Nb3Ga on AlGaAs2(001) by ML-r2SCAN => interface energy E_int 0.60 J/m^2
Lu/ZnO (10-10) interface by ML-r2SCAN => interface energy E_int -7.10 J/m^2
MnCoSi/Si (111) interface, with interfacial Zn by ML-r2SCAN => interface energy E_int 1.99 J/m^2
PtTe2/AlP (001) interface by ML-r2SCAN => interface energy E_int 0.71 J/m^2